Estimates, from a fitted model

# ML-estimated average atomic volume [Å³]; ML-estimated melting temperature [kelvins]
MnMg13: 22 826
Sc2Cs2B2O7: 14.8 1501
AgHg2AlSe0.04Te3.96: 31 1008
Nd2Se2O: 23 1828
CeHSeO5: 13.3 1142
Cu2AsBrO4: 14.7 1025
Ce0.85Ba0.15Cr2Si2: 17.5 1700
TaNi2Ge2: 13.7 1450
Y2Cr3Sr3Si: 29 1267
HgTbCsSe3: 31 1267
InGe: 25 471
Na9Sb5O17: 12.7 1356
Tb2H2C (space group P-3m1, trigonal): 14.2 1683
Tl3Si2SbS8: 26 863
Sc2Al6P4Pt: 18.1 1553
EuGaSiH: 18.3 1108
Bi7Mg8La21C12: 26 1508
Y2TbBrS4: 24 1727
CeSi2MoRh2W3: 16.3 1978
Cu4In: 13.5 1133
Sr2H6I4O4F: 18.2 673
Tb2TeS6: 23 1318
SrS0.03Mo0.97O4: 14.4 1770
Rb3Co2Cl9: 27 655
Ru2EuBa3C9: 18.0 1491
GdMnNbS6: 20 1383
Cl4Sr: 28 530
PtCo8Cl2F24: 13.1 887
Cr2MoS2O10: 13.1 1127
CaLi2H8S2O12: 10.0 681
PdBaTeO6 (space group P312, trigonal): 15.1 1499
RbTe6Sb4: 34 825